{"formula": "amorphous C:H (7 at.% H, mass density 3.455 g cm⁻³)", "xc": "ML-r2SCAN+rVV10", "remark": "a learned potential made the glass", "E_form [eV/atom]": 0.54}